Estimated by a model fitted to DFT

At the estimated HSE level, Mo migration by the interstitial mechanism in ZnS [F-43m] (zinc-blende, charge +1) shows a migration barrier of 1.07 eV.
According to estimated r²SCAN, vacancy-assisted diffusion of substitutional Ga on O sites in wurtzite ZnO [P63mc] (q=+1) has a migration barrier of 2.16 eV.
At the estimated HSE level, a S atom occupying an O lattice site adjacent to the vanadium interstitial in c-In2O3 shows a pair binding energy for E_F = E_v + E_g/2 (energy cost of separating the pair) of -0.42 eV.
At the estimated HSE level, a Cd atom occupying an In lattice site adjacent to a La atom occupying an In lattice site in CuAu-type InGaAs2 (ordered alloy structure) shows a pair binding energy for neutral defects (energy cost of separating the pair) of 0.06 eV.
At the ML-r²SCAN level, interstitial Al (Al_{i}) diffusion in polar orthorhombic HfO2 [Pca21] (q=-1) shows a migration barrier of 1.53 eV.
According to ML-HSE, a Cu atom occupying a Ga lattice site adjacent to a Li atom occupying a Ga lattice site in zinc-blende GaAs [F-43m] (remark: shallow levels aren't counted) has a double acceptor level (-/2-) above E_v of 0.38 eV.
According to surrogate HSE, an O atom occupying a Se lattice site adjacent to a Si atom occupying a Zn lattice site in cubic ZnSe (remark: shallow levels aren't counted) has a transition level (2+/0) below E_c of 0.62 eV.
At the ML-predicted HSE level, a B atom occupying a C lattice site adjacent to the F interstitial in 3C-SiC (remark: shallow levels aren't counted) shows an acceptor level (0/-) above E_v of 1.94 eV.
At the ML-HSE level, a Be atom occupying a Ge lattice site adjacent to a Cu atom occupying a Ge lattice site in quartz-type GeO2 shows a pair binding energy for neutral defects (energy cost of separating the pair) of 1.73 eV.
According to ML-estimated HSE, Be on B's site next to F on N's site in h-BN [P63/mmc] (remark: shallow levels aren't counted) has a donor level (+/0) above E_v of 3.78 eV.
According to surrogate HSE, Ca on Al's site next to Te on N's site in wurtzite AlN [P63mc] has a pair binding energy for Ca_{Al}⁻ + Te_{N}⁺ ⇌ (Ca_{Al}–Te_{N})⁰ (energy cost of separating the pair) of 0.77 eV.
At the ML-predicted r²SCAN level, vacancy-assisted diffusion of substitutional B on Mg sites in rock-salt MgO [Fm-3m] (q=-1) shows a migration barrier of 2.13 eV.
According to estimated HSE, a B substitutional adjacent to the Cl interstitial in diamond cubic Si has a pair binding energy for neutral defects (energy cost of separating the pair) of 1.84 eV.
According to estimated HSE, a Li atom occupying a Cd lattice site adjacent to a Si atom occupying a Cd lattice site in sphalerite-type CdTe has a pair binding energy for Li_{Cd}⁻ + Si_{Cd}²⁺ ⇌ (Li_{Cd}–Si_{Cd})⁺ (energy cost of separating the pair) of 0.61 eV.
According to estimated HSE, a C atom occupying an O lattice site adjacent to an Y monovacancy in cubic Y2O3 has a pair binding energy for C_{O}⁴⁺ + V_{Y}³⁻ ⇌ (C_{O}–V_{Y})⁺ (energy cost of separating the pair) of 5.34 eV.
At the ML-HSE level, a Sn atom occupying a Sr lattice site adjacent to a Sr monovacancy in tetragonal SrTiO3 shows a pair binding energy for Sn_{Sr}²⁺ + V_{Sr}⁰ ⇌ (Sn_{Sr}–V_{Sr})²⁺ (energy cost of separating the pair) of 0.27 eV.